Predictions of a model fitted to DFT for real and hypothetical materials (not first-principles results).

According to ML-r²SCAN+U, CoGa3O6 (R3) has an electronic polarisability of 12.7 Å³ per formula unit. According to ML-HSE06, Ca3Fe2TeO9 (P-3m1) has an electronic polarisability of 22.0 Å³ per formula unit. According to ML-r²SCAN and r²SCAN+rVV10, ZnTe2O6H2 (P-3) has an electronic polarisability of 15.9 Å³ per formula unit. At the ML-r2SCAN level, Ba4HgTe2O9 (Pmn21) shows an electronic polarisability of 37.1 Å³ per formula unit. At the ML-HSE06 level, NaRuAlH6 (F-43m) shows an electronic polarisability of 9.4 Å³ per formula unit. At the ML-r²SCAN and HSE06 level, Ba3TiO6 (P1) shows an electronic polarisability of 18.8 Å³ per formula unit. At the ML-HSE06 level, HgMgSeTe (R3m) shows an electronic polarisability of 20.1 Å³ per formula unit. According to ML-HSE06, RaScAlS2O2 (C2) has an electronic polarisability of 17.8 Å³ per formula unit. At the ML-r²SCAN+rVV10 and PBEsol+U level, BeMnP4S8 (C2) shows an electronic polarisability of 49.9 Å³ per formula unit. According to ML-PBEsol+U, YZn2MoO6 (Pca2_1) has an electronic polarisability of 17.0 Å³ per formula unit. At the ML-r²SCAN and PBEsol+U level, MgPtTeO6 (P-31c) shows an electronic polarisability of 13.9 Å³ per formula unit. At the ML-HSE06 level, Lu2Mo3O12 (C2/c) shows an electronic polarisability of 26.4 Å³ per formula unit.